Estimated by a model fitted to DFT

Task: estimate the ML-estimated r2SCAN+rVV10 result for a cubic MgAu(111)/cubic Cu3Au(111) stack.
Answer: work of separation W_sep 2.33 J m-2